{"compound": "Zr6Cu3Ni2Pd4 intermetallic", "space_group": "#20", "method": "ML-r²SCAN", "density [g/cm³]": 8.56}